A fitted model's guesses for known or invented materials (not calculations).

Sn6AsSe3S2 (C2/m) by ML-r²SCAN+rVV10 -> SOC-corrected cohesive energy 3.38 eV/atom